Surrogate-model predictions for real and hypothetical materials (not simulated directly):

Calculations on monoclinic ordered Ti0.5Zr4.5GeN8 in No. 6 with ML-r2SCAN yield a predicted lowest direct bandgap of 1.56 eV. Calculations on orthorhombic SrGe2O5 in No. 19 with ML-r2SCAN yield a predicted lowest direct bandgap of 3.54 eV. With ML-r2SCAN, we obtain for NiSn(CAl)6 in P-1 a predicted lowest direct bandgap of 0.63 eV. With ML-HSE06, we obtain for orthorhombic HgHoRbSe3 in No. 63 (remark: 4f levels left out) a predicted lowest direct bandgap of 2.17 eV.